Estimated by a model fitted to DFT

When the YPd₃ (111) (Pm-3m)/Au (111) (Fm-3m) interface is calculated with ML-predicted r2SCAN+rVV10, the work of separation is 3.04 J m-2. We ran ML-predicted r2SCAN+rVV10 on the Co (110) (Fm-3m)/GaN (11-20) (P6₃mc) interface (remark: this method failed a lab check: work of separation) and found that its work of separation is 2.29 J m-2. When the HfS₂ (0001) (P-3m1)/CdTe (111)A (F-43m) interface is calculated with ML-predicted r2SCAN+rVV10, the work of separation is 0.3 J m-2. When the CuAu (110) (P4/mmm)/LuPO₄ (100) (I4₁/amd) interface is calculated with ML-predicted r2SCAN+rVV10 (remark: this method failed a lab check: work of separation), the work of separation is 0.67 J m-2. We ran ML-predicted r2SCAN+rVV10 on the ErMg (111) (Pm-3m)/CoSn₂ (100) (I4/mcm) interface and found that its work of separation is 2.66 J m-2. When the NbP (101) (I4₁md)/RbDyO₂ (0001) (R-3m) interface is calculated with ML-predicted r2SCAN+rVV10 (remark: this method failed a lab check: work of separation), the work of separation is 0.6 J m-2. We ran ML-predicted r2SCAN+rVV10 on P63/mmc Cd(0001) on Pm-3n V3Sb(111) and found that its work of separation is 2.21 J m-2. We ran ML-predicted r2SCAN+rVV10 on Ag (111) on Ca-terminated CaZrO₃ (010) (remark: this method failed a lab check: a work of adhesion's change between two substrates) and found that its work of separation is 0.82 J m-2.